A fitted model's guesses for known or invented materials (not simulated directly)

Within ML-DFT-r2SCAN, Pd3O8 in No. 152 is found to have a volume of 11.2 Å³/atom.